the a-ZrO2–Sc3Ni interface was studied in ML-DFT (r2SCAN) (remark: a learned potential made the glass; this method failed a lab check), where its effective work function (EWF) equals 3.59 eV. AlHfO6V (P2_12_12_1) was studied in ML-r²SCANh, where its high-frequency dielectric constant ε∞ equals 4.89. Within ML-r²SCAN+rVV10, La2Cr7Ga21SeS43 (I4mm) is found to have an ωp of 0.42 eV. Within ML-DFT (r2SCAN), a film of PtAl2 on β-Ga2O3(001) is found to have an interfacial energy γ of -1.58 J m-2. a cubic BaO(100)/tetragonal Ba2SnO4(001) stack was studied in ML-r²SCAN+rVV10 with HSE06 band edges, where its barrier height for holes going from BaO to Ba2SnO4 equals 0.85 eV. the 1L Bi2Te3/Au(111) interface was studied in ML-r²SCAN+rVV10, where its work of adhesion W_adh for rigid separation equals 0.75 J m-2. a cubic BaF2(110)/cubic BP(110) stack was studied in ML-r²SCAN+rVV10 with HSE06 band edges, where its barrier height for holes going from BaF2 to BP equals -2.57 eV. Within ML-r²SCAN+rVV10, tetragonal AlInAs2(100) [zincblende (110)] grown on cubic HfB12(100) (remark: this method failed a lab check) is found to have a work of separation of 1.80 J m-2. the GaAs/InAsP (P content 62.5%) heterojunction, strained to InP (001) was studied in ML-HSE06+SOC (remark: this method failed a lab check), where its barrier height for holes going from GaAs to InAs0.375P0.625 equals 0.35 eV. Within ML-r²SCAN+rVV10, a (001) slab of BaLaSn (I4/mmm) is found to have a γ_surf of 0.36 J m-2. the SiH homobilayer was studied in ML-r²SCAN+rVV10 (remark: this method failed a lab check), where its work of separation equals 0.155 J m-2. K3AuAl3Sn2 (P-62m) was studied in ML-DFT (r2SCAN), where its ωp equals 3.08 eV.